Surrogate-model predictions for real and hypothetical materials (not first-principles results).

ML-r²SCAN run on tetragonal Al4 Ba2 Ga3 In1 (space group P-4m2, no. 115) finished: estimated band gap = 0.00 eV